## Rb6SeBr4 in P4/mnc
ML-r²SCAN+rVV10 results
predicted spin-orbit-corrected direct band-gap energy: 2.04 eV

## TlNaRb2Cl6 in P21/c
ML-r²SCAN+rVV10 results
predicted spin-orbit-corrected direct band-gap energy: 2.74 eV

## NdInTeO6 in P-1
ML-HSE06 results
remark: 4f levels left out
predicted spin-orbit-corrected direct band-gap energy: 4.43 eV

## SbAlO3 in R-3
ML-r²SCAN+rVV10 results
predicted spin-orbit-corrected direct band-gap energy: 3.85 eV

## Sc2Mg2Te5 in C2/c
ML-HSE06 results
predicted spin-orbit-corrected direct band-gap energy: 1.36 eV

## KIO2F2 in Pca21
ML-r2SCAN results
predicted spin-orbit-corrected direct band-gap energy: 4.60 eV

## SbF3 in C2/m
ML-HSE06 results
predicted spin-orbit-corrected direct band-gap energy: 5.93 eV

## LaPb6O7Br in C2/m
ML-r²SCAN+rVV10 results
predicted spin-orbit-corrected direct band-gap energy: 2.34 eV

## AgCa8P5 in I-4
ML-r²SCAN+rVV10 results
predicted spin-orbit-corrected direct band-gap energy: 1.23 eV

## NaPPuO5 in P-1
ML-r2SCAN results
predicted spin-orbit-corrected direct band-gap energy: 1.10 eV

## Mg5CaCl12 in C2/m
ML-r²SCAN+rVV10 results
predicted spin-orbit-corrected direct band-gap energy: 6.09 eV

## PaBa2RbO5 in Immm
ML-r2SCAN results
predicted spin-orbit-corrected direct band-gap energy: 3.28 eV

## PtPbBr6 in C2/c
ML-HSE06 results
predicted spin-orbit-corrected direct band-gap energy: 2.27 eV

## TlInPbCl6 in P312
ML-r²SCAN+rVV10 results
predicted spin-orbit-corrected direct band-gap energy: 3.26 eV

## KHgIrF6 in P312
ML-r2SCAN results
predicted spin-orbit-corrected direct band-gap energy: 0.71 eV

## AgAuCl4 in I4/mcm
ML-r2SCAN results
predicted spin-orbit-corrected direct band-gap energy: 1.04 eV